These calculated values have been blurred a little, so none is exact.

The approximate HSE06 result for the metastable (2-/-) charge transition level above the VBM of the Mg_{Hf}-Al_{Zr} associate in HfZrO4 (HZO) (Pc, no. 7, an ordered alloy) (remark: the host may rearrange around Al_Zr–Mg_Hf(-1); Al_Zr–Mg_Hf can rearrange into a lower defect) is 2.42 eV.
When diffusion of interstitial P in β-gallium(III) oxide (C2/m, no. 12, charge state +5) (remark: In r2SCAN a form with the displaced host atom further from the guest, or the host further rearranged, lies up to 0.2 eV below the lowest compact form) is treated with approximate r2SCAN, the migration barrier along [0 1 0] is about 1.41 eV.
The table lists the approximate HSE06 metastable (6+/7+) charge transition level below the CBM for the Ti_{Zr}-N_{O} associate in monoclinic zirconium dioxide (P21/c, no. 14) (remark: N_O–Ti_Zr(+7) may not be converged) as 4.43 eV.
The approximate HSE06 data give the pair binding energy (> 0 is attractive) for neutral defects for Ca on Al's site next to La on Al's site in α-Al2O3 (R-3c) as 0.40 eV.
The approximate r2SCAN result for the energy barrier for three-dimensional migration of diffusion of interstitial Na in rock-salt magnesium oxide (Fm-3m, no. 225, charge state +1) is about 0.41 eV.
The approximate HSE06 value of the metastable (+/2+) charge transition level below the CBM for the P_{Ge}-P_{Ge} associate in α-quartz germania is -0.04 eV.
Applied to B migration by the vacancy mechanism in La2O3 (P-3m1, hexagonal, on La's site, paired with a vacancy of La, charge -3), approximate HSE06 gives the max. E_TS over solute jumps as about 2.15 eV.
Entry for Te replacing Ge or Si at the interface between Si0.5Ge0.5 and the Si(110) substrate (0.6×10¹⁴ per cm²) (remark: the alloy is an ordered stand-in): approximate r2SCAN segregation energy E_seg from the Si0.5Ge0.5 interior = about -0.02 eV.
System: S in place of Ge or Si at the interface of Si0.5Ge0.5 on Si(111) (0.65×10¹⁴ per cm²) (remark: the alloy is an ordered stand-in); functional: approximate r2SCAN; segregation energy E_seg from the Si0.5Ge0.5 interior: about -0.20 eV.
Here the lowest total energy found for defects 3.74 Å apart minus that of the nearest pair in the -1 charge state for the P_{N}-Mg_{Ga} associate in wurtzite gallium nitride (remark: Mg_Ga–P_N can rearrange into a lower defect) is given by approximate r2SCAN as -0.10 eV.
Approximate r2SCAN puts the most negative segregation energy for Cu in Au at 400 K at 0.3 eV.
If you need the pair binding energy (> 0 is attractive) for neutral defects for the N_{O}-F_{O} associate in α-quartz silica (remark: F_O–N_O(0) has rearranged away from the named sites; the host may rearrange around F_O(0)), approximate HSE06 gives 5.28 eV.
The approximate r2SCAN functional places the segregation energy E_seg from the AlN interior for an interstitial chlorine atom at the interface of AlN grown on (0001)-oriented GaN (2.85×10¹⁴ per cm²) at -0.44 eV.
The approximate HSE06 prediction for the energy barrier for three-dimensional migration of diffusion of the C_{O}-V_{O} complex in garnet YAG (Ia-3d, no. 230, charge state 0) is about 2.91 eV.
According to approximate HSE06, the pair binding energy (> 0 is attractive) for neutral defects for the O_{i}-V_{Si} associate in 4H-silicon carbide (remark: v_Si–O_i(0) can rearrange into a lower defect; v_Si–O_i can rearrange into a lower defect; v_Si can rearrange into a lower defect) equals 3.65 eV.
Density functional theory with approximate HSE06 with spin–orbit coupling puts the CBO (In0.625Al0.375P relative to Al0.3125Ga0.6875As) for the interface of Al0.3125Ga0.6875As with In0.625Al0.375P (substrate: GaAs(001)) at 0.0 eV.
The approximate r2SCAN functional places the segregation energy E_seg from the GaAs interior for S incorporated on the As sublattice at the Al0.25Ga0.75As-on-GaAs(001) interface (0.78×10¹⁴ per cm²) at about -0.1 eV.
